monoclinic CrMo2Nb2O14 (#8); ML-r2SCAN+rVV10; shear modulus 42 GPa
Cs2Na3AtO6 (C2/m); ML-DFT-HSE06; predicted band gap 2.6 eV
cubic MnW (#221); ML-PBEsol + SOC; resistivity at 300 K 23 μΩ cm
amorphous Sb42Ge41Se17; ML-r2SCAN+rVV10 (remark: a learned potential made the glass); formation energy 0.1 eV/atom
amorphous ScSiOxNy (Sc:Si = 57:43, O:N = 89:11); ML-DFT-HSE06 (remark: a learned potential made the glass); predicted gap with tail states 4.7 eV
triclinic Ba4N4Re (#2); ML-DFT-r2SCAN; predicted band gap 0.0 eV
tetragonal AgMgSc2 (#99), (110) facet; ML-DFT-r2SCAN; surface energy 1.2 J/m²
hexagonal AsBrSe4Zn3 (#186); ML-r2SCAN+rVV10; hole mass 1.1 m_e